Estimates only: a machine-learned model predicted what each named method would give, and no value below is a calculation or measurement. Some random noise has been added.

At the ML-hybrid DFT (HSE06) level, the binding energy (positive if they attract) (between neutral defects) for the Mo-Na pair (Moᵢ–Naᵢ) in zincblende zinc sulphide (F-43m, No. 216) is 1.1 eV.
The E_bind (positive = bound) for neutral defects obtained with ML-hybrid DFT (HSE06) for the Mnᵢ-Be_{Ge} associate in diamond-cubic Ge (Fd3̄m) is 2.1 eV.
As for the CuAu(101)/HfO<sub>2</sub>(101) (tetragonal zirconia structure) boundary decorated with an amount of F equivalent to 0.57 ML (remark: not checked against measurements), the relaxed film-substrate work of separation with ML-DFT (r2SCAN) comes out at about 1.1 J/m².
The association energy (energy released on pairing, with all species neutral) for one Cl atom in place of a host S atom adjacent to Mg at a site normally held by Mo in single-layer MoS<sub>2</sub>, according to ML-hybrid DFT (HSE06), is about 2.67 eV.
ML-hybrid DFT (HSE06) | an interstitial Cu atom attached to a vacant site bordered by two Mg in substitutional positions in silicon-I | interstitial detachment energy (cost of moving the added interstitial far from the cluster, all species neutral) | about 1.7 eV
Note that the ML-DFT (r2SCAN) interfacial segregation energy (energy at the preferred interface site, taking the semiconductor interior as zero) for the N interstitial placed at the Os (hcp)-on-Si(110) interface (remark: an idealized interface) is -2.0 eV.
Within the ML-DFT (r2SCAN) approximation, the relaxed interfacial work of separation for a layer of Bi(0001) on a substrate of LaScO<sub>3</sub>(010) (orthorhombic perovskite type) with F at an areal density of 3.8 nm^-2 sandwiched between them (remark: not checked against measurements) takes the value 0.60 J/m².
System: the Cu_i–P_Sc pair in cubic scandium oxide; functional: ML-hybrid DFT (HSE06); binding energy (positive if they attract) (between neutral defects): 1.8 eV.
What does ML-DFT (r2SCAN) give for the work of separation after relaxation of B-ended NbB<sub>2</sub>(0001) (aluminium diboride type) covered first with B at 10.3 atoms per nm² and then with Be(0001) (remark: not checked against measurements)? 2.08 J/m².
What does ML-hybrid DFT (HSE06) give for the association energy (energy cost of separating the pair) for neutral defects of Br on Ge's site next to interstitial Na in diamond-cubic Ge (Fd-3m)? 1.62 eV.
This section concerns the Cd-Ta pair (CdSi–TaSi) in zinc blende SiGe (ordered alloy), whose binding energy of the complex (neutral defects, positive = bound) in ML-hybrid DFT (HSE06) is 1.2 eV.
Using ML-DFT (r2SCAN), we find that the segregation energy per atom (most stable interface position minus a position inside the semiconductor) for the Cl_i defect at the buried interface of amorphous Y<sub>0.8</sub>Ta<sub>0.2</sub>O<sub>1.7</sub>-covered SiGe<sub>3</sub>(001) (remark: an idealized interface; a learned potential made the glass) is -3.3 eV.
For Nb on Si's site next to interstitial Pd in diamond cubic Si (Fd-3m), the binding energy (positive if they attract) (between neutral defects) expected from ML-hybrid DFT (HSE06) is 1.78 eV.
We report the ML-hybrid DFT (HSE06) neutral-interstitial binding energy for the vacancy-centred Be3V cluster in Ge after capturing Cl at an interstitial site as 4.7 eV.
We report the ML-r2SCAN+rVV10 relaxed work of adhesion for Ag(001) on WO<sub>2</sub>(111) (tugarinovite type) with Si at an areal density of 10.0 nm^-2 between them (remark: this method has passed no lab check, and failed one on pairs that react) as 1.5 J/m².
